These calculated values have been blurred a little, so none is exact

Task: estimate the approximate hybrid DFT (HSE06) result for the (Va_Zn–Si_Ga) defect complex in monoclinic InGaZnO4 (space group P2/m) (chemically ordered alloy) (remark: the host may rearrange around v_Zn(0)).
Answer: binding energy of the complex for neutral pair from neutral constituents (positive if bound) 2.5 eV

Q: What does approximate hybrid DFT (HSE06) give for Au on Si's site next to interstitial vanadium (V, which isn't a vacancy) in diamond cubic Si (space group Fd-3m)?
A: The binding energy of the complex for Au_Si^-1 + vanadium_i^+1 → (Au_Si–vanadium_i)^0 (positive if bound) is 1.61 eV.

Q: What does approximate hybrid DFT (HSE06) give for the point defect C_O in hexagonal La2O3 (space group P-3m1) (remark: the host may rearrange around C_O(+4); the host may rearrange around C_O(+2))?
A: The charge-state transition level (+4/+2) under the CBM is 2.34 eV.

Q: What does approximate hybrid DFT (HSE06) give for the (Sr_Hf–C_O) defect complex in o-HfO2 (space group Pca21)?
A: The binding energy of the complex for C_O^-1 + Sr_Hf^-2 → (C_O–Sr_Hf)^-3 (positive if bound) is -0.79 eV.

Q: What does approximate hybrid DFT (HSE06) give for the (Si_Hf–B_Si) defect complex in tetragonal HfSiO4 (space group I41/amd)?
A: The charge-state transition level (0/-1) under the CBM is 5.19 eV.

Q: What does approximate hybrid DFT (HSE06) give for the (Mg_Al–F_O) defect complex in α-Al2O3 (space group R-3c)?
A: The charge-state transition level (+1/0) under the CBM is 7.43 eV.

Task: estimate the approximate hybrid DFT (HSE06) result for the (H_i–Be_Si) defect complex in 4H-SiC (space group P63mc).
Answer: binding energy of the complex for Be_Si^-2 + H_i^+1 → (Be_Si–H_i)^-1 (positive if bound) 2.93 eV

Q: What does approximate hybrid DFT (HSE06) give for Ga on Cd's site next to In on Cd's site in zinc-blende CdTe (space group F-43m)?
A: The binding energy of the complex for Fermi level at the valence band maximum (positive if bound) is -0.29 eV.